Values estimated by a neural network:

## NdAlO3(11-20) on SiSe2(110), coincidence cell 2
ML-r2SCAN+rVV10 with HSE06 band edges results
remark: 4f levels left out
valence offset (film less substrate): -1.1 eV

## Gd3NbO7(100) on InP(100), coincidence cell 2
ML-r2SCAN+rVV10 with HSE06 band edges results
remark: 4f levels left out
valence offset (film less substrate): -2.7 eV